Predictions of a model fitted to DFT for real and hypothetical materials (not simulated directly):

At the ML-HSE06+SOC level, the InGaAs (In fraction 0.375)/Al0.8125Ga0.1875As0.5P0.5 heterojunction on a (001) In0.25Ga0.75As substrate (remark: this method failed a lab check) shows a CBO (Al0.8125Ga0.1875As0.5P0.5 relative to In0.375Ga0.625As) of 0.36 eV.
At the ML-r2SCAN+D3 level, Se-Ga glass (28 at.% Ga, balance Se) (remark: a learned potential made the glass) shows an estimated E_gap (excl. tail states) of 1.42 eV.
At the ML-r2SCAN with HSE06 band edges level, LaCu2 on 4H-SiC(0001) (remark: this method failed a lab check) shows an n-type barrier height of 1.24 eV.
At the ML-DFT-r2SCAN level, MoIr3/c-BN(001) shows an interfacial energy σ of 4.55 J/m2.
At the ML-DD-r2SCANH with spin-orbit coupling level, C10H14O3Se (P-1, #2) shows an estimated E_gap of 6.41 eV.
According to ML-DFT-PBEsol, HfRa2O4 (Pbam, #55) has an estimated E_gap of 2.50 eV.
At the ML-DFT-r2SCAN level, the (40-3) surface of AgAsO3 (C2/m) (from the bulk band edges) shows an IP of 6.41 eV.
At the ML-DFT-r2SCAN level, the (100) surface of TmNi2B2C (I4/mmm) shows a surface energy per unit area of 2.15 J/m2.
According to ML-r2SCAN+rVV10, the (120) surface of VK4P2S9 (Pna2_1, #33) has a surface energy per unit area of 0.29 J/m2.
At the ML-r2SCAN+rVV10 level, the Na3AgO2(112) [Ibam]/ZnO(10-10) [P6_3mc] interface, lattice match 4 (remark: this method failed a lab check) shows a work of separation of 1.47 J/m2.
At the ML-DFT-r2SCAN level, PbZnB2O6 (P2_1/c, #14) shows a static k value of 13.4.
According to ML-r2SCAN+rVV10 with HSE06 band edges, Br on Se's site in Ag2SnSe2S (Cmc21) (in the growth that favours it most) (remark: further charges may be stable) has a defect formation enthalpy with the Fermi energy at midgap of 0.61 eV.
According to ML-HSE06+SOC, the SiGe (Ge fraction 0.375)/SiGe (Ge fraction 0.25) heterojunction on a (110) Si0.875Sn0.125 substrate (remark: this method failed a lab check) has a CBO (Si0.75Ge0.25 relative to Si0.625Ge0.375) of -0.08 eV.
At the ML-RPBE level, the (001) surface of Rh48W23Ti (Pm, #6) shows a hydrogen adsorption energy calculated with the RPBE functional of -0.48 eV.
According to ML-DFT-r2SCAN, Cu2InGa5 (R-3m) has a ħω_p of 7.61 eV.
At the ML-r2SCAN+rVV10 with HSE06 band edges level, a Pd(111) [Fm-3m]/AlInAs2(100) [P-4m2] [zincblende (110)] stack, lattice match 4 (remark: this method failed a lab check) shows an n-type barrier height of 0.55 eV.
At the ML-r2SCAN+rVV10 level, LaPON glass (28.5 at.% La, 11.6 at.% P, 35.9 at.% O and 23.9 at.% N) (remark: a learned potential made the glass) shows an E-modulus of 78 GPa.
At the ML-r2SCAN+D3 level, Se-Te-Si-Sb glass (32 at.% Te, 22 at.% Si and 12 at.% Sb, balance Se) (remark: a learned potential made the glass) shows a formation energy E_f of -0.18 eV/atom.
According to ML-r2SCAN+rVV10, the (0001) surface of calcium metal (Ca) (P6_3/mmc, #194) has an electron work function of 3.14 eV.
According to ML-DFT-r2SCAN, nickel titanium trioxide (NiTiO3) (R-3, #148) (at 300 K) has a monoisotopic lattice thermal conductivity of 11.7 W/(m·K).
According to ML-r2SCAN+rVV10, zinc tin aluminum oxide glass (Sn/(Zn+Sn+Al) = 0.2, Al/(Zn+Sn+Al) = 0.06) (remark: a learned potential made the glass) has a density (d) of 5.75 g/cm3.
At the ML-r2SCAN+U level, Rb4VF6 (R-3c) shows an electron effective mass m* of 0.52 m_0.
According to ML-DFT-r2SCAN, Zr4CaN6 (Cmcm, #63) has a hole eff. mass of 1.38 m_0.
At the ML-r2SCAN+rVV10 level, Hg16H20Co3N14O12 (P-1, #2) shows a K_0 of 26.5 GPa.